1. Mn3(AsO4)2 (P4332, cubic): ML-HSE06 optical dielectric constant 3.44
2. Y4N2S3 (C2/m): ML-r2SCAN optical dielectric constant 5.78
3. LaTbO3 (P21/m): ML-r2SCAN optical dielectric constant 3.79
4. MgNiF6 (P-1): ML-HSE06 optical dielectric constant 2.79
5. SrBe2Cd9Se8S4 (I-42m, tetragonal): ML-r2SCAN optical dielectric constant 5.92
6. Ca7Lu2Se7S3 (R-3m, rhombohedral): ML-HSE06, on the structure from r²SCAN+D4 high-frequency dielectric constant (HSE06) 5.09
7. BiAl2SbO6 (P4/m, tetragonal): ML-r2SCAN optical dielectric constant 4.22
8. GeAsTe3 (R-3, rhombohedral): ML-r2SCAN r2SCAN high-frequency relative permittivity 19.7
9. LiFeP2O7 (P21, monoclinic): ML-r²SCAN+U and HSE06 optical dielectric constant 2.93
10. Tb3TcO7 (Amm2): ML-HSE06 optical dielectric constant 4.63
11. C14H12N2O2 (Pc): ML-r2SCAN r2SCAN high-frequency relative permittivity 3.11
12. As2H4Br2Pt (P1, triclinic): ML-r²SCAN and r²SCAN+rVV10 optical dielectric constant 5.31
13. NaBeP (P4/nmm, tetragonal): ML-r2SCAN optical dielectric constant 6.44
14. Rb3Mn2Cl7 (I4/mmm, tetragonal): ML-HSE06 optical dielectric constant 2.73
15. K2NdReN4 (P42/nnm, tetragonal): ML-r2SCAN r2SCAN high-frequency relative permittivity 4.71
16. Mg2Cu2ZrSe5 (C2/m, monoclinic): ML-r²SCAN and r²SCAN+rVV10 optical dielectric constant 10.4
17. Na4AsPO (I4mm): ML-HSE06 optical dielectric constant 5.03
18. TeP2 (P1, triclinic): ML-HSE06 optical dielectric constant 11.2
19. Be3GeP2Te2 (P-4m2, tetragonal): ML-r²SCAN and r²SCAN+rVV10 optical dielectric constant 8.6
20. Ra2Co2AgF10 (Pmn21, orthorhombic): ML-HSE06 optical dielectric constant 2.82
21. Zn3B13N15 (R3m, rhombohedral): ML-r2SCAN r2SCAN high-frequency relative permittivity 4.60
22. Zn3O(OH)4 (P-3m1, trigonal): ML-r2SCAN r2SCAN high-frequency relative permittivity 3.29
23. CaCoSeSO6 (P-1): ML-r²SCAN+U and HSE06 optical dielectric constant 2.97
24. InGa6TcSi8O28 (P1): ML-r²SCAN and HSE06 optical dielectric constant 3.03
25. Rb2NdY3Tl2S8 (P-1): ML-HSE06, on the structure from r²SCAN high-frequency dielectric constant (HSE06) 5.12
26. Sc2MoO6 (I-42m, tetragonal): ML-HSE06 optical dielectric constant 3.96
27. Rb3Ca4V3Ni4O18 (R-3, rhombohedral): ML-HSE06 optical dielectric constant 4.09
28. FrRb5F6 (P-4m2, tetragonal): ML-HSE06 optical dielectric constant 2.05
29. SiTe2 (Fdd2, orthorhombic): ML-r2SCAN r2SCAN high-frequency relative permittivity 7.06
30. In3SiC3N5 (C2/m, monoclinic): ML-HSE06 optical dielectric constant 5.42
31. Al2(HPO3)3 (P63/m): ML-HSE06 optical dielectric constant 2.42
32. KIn3Se4 (I422, tetragonal): ML-r2SCAN r2SCAN high-frequency relative permittivity 6.72